Machine-learning estimates, not calculations

We ran ML-r2SCAN+rVV10 on HfW$_2$ (110) (Fd$\bar{3}$m) deposited on Nb$_3$Te$_4$ (10$\bar{1}$0) (P6$_3$/m) and found that its W$_{sep}$ is 3.1 J/m2.
We ran ML-r2SCAN+rVV10 on R-3c NdAlO3(11-20) on Pnma YAlO3(100) and found that its W$_{sep}$ is 3.1 J/m2.
We ran ML-r2SCAN+rVV10 on strontium titanate (100) (Pm$\bar{3}$m) deposited on manganese dioxide (101) (P4$_2$/mnm) and found that its W$_{sep}$ is 1.4 J/m2.
We ran ML-r2SCAN+rVV10 on I41/a HfGeO4(001) on P-3m1 TiS2(0001) and found that its W$_{sep}$ is 0.2 J/m2.
When niobium nitride (10$\bar{1}$0) (P$\bar{6}$m2) deposited on strontium orthovanadate (0001) (R$\bar{3}$m) is calculated with ML-r2SCAN+rVV10 (remark: this method failed a lab check: work of separation), the W$_{sep}$ is 0.6 J/m2.
When LaGa$_2$ (0001) (P6/mmm) deposited on zinc sulfide (0001)A (P6$_3$mc) is calculated with ML-r2SCAN+rVV10 (remark: this method failed a lab check: work of separation), the W$_{sep}$ is 1.7 J/m2.
When gold (100) (Fm$\bar{3}$m) deposited on nickel antimonide (10$\bar{1}$1) (P6$_3$/mmc) is calculated with ML-r2SCAN+rVV10, the W$_{sep}$ is 2.6 J/m2.
When palladium silicide (10$\bar{1}$0) (P$\bar{6}$2m) deposited on hafnium oxide (111) (Fm$\bar{3}$m) is calculated with ML-r2SCAN+rVV10 (remark: this method failed a lab check: work of separation), the W$_{sep}$ is 1.2 J/m2.